Estimates, from a fitted model

Table. ML-estimated formation enthalpy [eV/atom].
Al$_2$NiRu [Pm$\bar{3}$m, #221]: -0.72
Al$_8$B$_3$: -0.07
In0.0916Ti0.8244Nb0.168Al0.916: -0.40
Ge$_2$Se: -0.19
Hf$_5$Pb$_3$: -0.36
CsSb2: -0.42
Mn(RhF$_4$)F: -2.24
RbYbF$_4$: -3.89